Machine-learning estimates, not calculations

crystal; space group; case; functional; remark; result
monoclinic ZrO2; -; single C atom replacing Zr immediately neighbouring Re substituting for Zr; ML-estimated HSE06; -; pair binding energy (C_Zr(-4) + Re_Zr(-1) → C_Zr–Re_Zr(-5)) 0.62 eV
α-Al2O3; -; Cu at an Al site beside Ca replacing an Al atom; ML-HSE06; -; pair binding energy (Ca_Al(+1) + Cu_Al(+1) → Ca_Al–Cu_Al(+2)) 0.53 eV
monoclinic HfO2; -; single Br atom replacing O immediately neighbouring the Hf monovacancy; ML-HSE06; -; binding energy (positive if they attract) (Br_O(+1) + v_Hf(0) → Br_O–v_Hf(+1)) 3.37 eV
SiC; -; S substituting Si and migrating via a Si vacancy with charge +2, 3C; estimated r2SCAN; -; kinetic barrier to long-range diffusion 6.25 eV
wurtzite AlN; P63mc; one Ge atom in place of a host Al atom directly beside substitutional Mn on the Al site; ML-HSE06; -; binding energy in the neutral charge state 3.54 eV
YF3; Pnma; hafnium migration by the interstitial mechanism, orthorhombic, charge +4; estimated HSE06; -; rate-limiting migration barrier 2.26 eV
α-quartz SiO2; -; Br substituting for O directly beside a vacant Si site; surrogate HSE06; shallow levels aren't counted; +1/0 charge-state transition energy above the VBM 1.99 eV
orthorhombic Si2N2O; -; Te occupying one N site immediately neighbouring Se substituting for N; ML-predicted HSE06; -; binding energy (positive if they attract) (Se_N(-1) + Te_N(-1) → Se_N–Te_N(-2)) -0.15 eV
rock-salt MgO; -; Li_Mg-Mn_i pair; surrogate HSE06; shallow levels aren't counted; +3/+2 ionization level above the VBM 1.3 eV
rock-salt TaC; -; Ni_Ta with a neighbouring V_Ta; estimated r2SCAN; -; migration barrier 4.15 eV
c-Si; -; Ge on Si's site next to interstitial Cl; ML-estimated HSE06; -; binding energy of the neutral pair -0.05 eV
zinc-blende CdTe; -; C on Cd's site next to interstitial H; ML-estimated HSE06; shallow levels aren't counted; thermodynamic +3/+1 level above the valence band 0.25 eV
bixbyite Y2O3; -; complex of the Y vacancy and Be on the Y sublattice at nearest-neighbour separation; ML-predicted HSE06; shallow levels aren't counted; thermodynamic charge transition level (-2/-3) from the valence band 2.29 eV
ZnTe; F-43m; complex of Na at a Zn site and the Te vacancy; ML-HSE06; -; binding energy (positive if they attract) (Na_Zn(-1) + v_Te(+2) → Na_Zn–v_Te(+1)) 1.11 eV
HfZrO4; Pc; Sb on Zr's site next to Si on O's site, an ordered alloy; ML-predicted HSE06; -; Fermi-level-dependent binding energy at the host's own trapped hole's level -0.67 eV
wurtzite GaN; P63mc; vacant Ga site paired with a single Cu interstitial at nearest-neighbour distance; ML-predicted HSE06; shallow levels aren't counted; 0/-1 level, VBM-referenced 1.47 eV
wurtzite ZnO; -; Fe on Zn's site next to S on O's site; estimated HSE06; -; energy gain upon Fe_Zn(+1) + S_O(0) → Fe_Zn–S_O(+1) 0.14 eV
InGaZnO4; P2/m; P-on-Zn substitution adjacent to Si at a site normally held by Zn, an ordered alloy; ML-estimated HSE06; -; binding energy for E_F pinned at mid-gap -1.38 eV
TiO2; -; P_O-V_O pair, q = +1, anatase; ML-predicted HSE06; -; kinetic barrier to long-range diffusion 2.13 eV
molybdenite (MoS2); P63/mmc; nearest-neighbor pair of potassium at a molybdenum site and chlorine in place of one sulfur atom; ML-predicted HSE06; shallow levels aren't counted; transition level above valence band (-1/-2) 0.8 eV
diamond-cubic Ge; Fd-3m; Te on Ge's site next to interstitial vanadium (V, which isn't a vacancy); ML-estimated HSE06; shallow levels aren't counted; charge-state transition level (+3/+2) referenced to the VBM 0.09 eV
fluorite CeO2; -; Ag_Ce-Mg_Ce pair; estimated HSE06; shallow levels aren't counted; CBM-referenced depth of ε(+1/0) 2.86 eV
cuprite Cu2O; -; +1 state of interstitially diffusing As; ML-estimated r2SCAN; -; migration barrier 0.72 eV
cubic Sc2O3; Ia-3; Sn on Sc's site next to interstitial vanadium (V, which isn't a vacancy); ML-predicted HSE06; -; binding energy (positive if they attract) (Sn_Sc(-1) + vanadium_i(0) → Sn_Sc–vanadium_i(-1)) 0.69 eV
β-Si3N4; -; Li atom at an interstitial site beside Ti substituting for Si; ML-predicted HSE06; -; binding energy for Ti_Si(-1) + Li_i(+1) → Ti_Si–Li_i(0) 1 eV
GaSb; F-43m; Ba migration by the interstitial mechanism, zinc-blende, charge +2; ML-predicted r2SCAN; -; migration barrier 1.29 eV
β-Ga2O3; -; substitutional Zn on the Ga site and substitutional W on the Ga site on neighbouring sites; surrogate HSE06; shallow levels aren't counted; +2/+1 ionization level above the VBM 2.21 eV
c-BN; -; defect pair of the H interstitial and the vanadium interstitial; ML-HSE; -; binding energy (positive if they attract) (H_i(+1) + vanadium_i(+1) → H_i–vanadium_i(+2)) 1.25 eV
diamond; -; In on C's site next to interstitial Fe; ML-HSE06; shallow levels aren't counted; ε(+1/0) referenced to the valence band edge 2.25 eV
rutile SnO2; -; Al_Sn substitution next to substitutional Be on the Sn sublattice; estimated HSE06; -; binding energy of the neutral pair 1.06 eV
rutile GeO2; -; complex of substitutional Ga on the Ge site and the Mg-on-Ge substitution at nearest-neighbour separation; ML-predicted HSE06; shallow levels aren't counted; location of ε(+1/0) above the valence band edge 0.13 eV
ordered zinc-blende SiGe; F-43m; interstitial vanadium diffusion, charge state 0; estimated HSE06 hybrid DFT; -; migration barrier 1.52 eV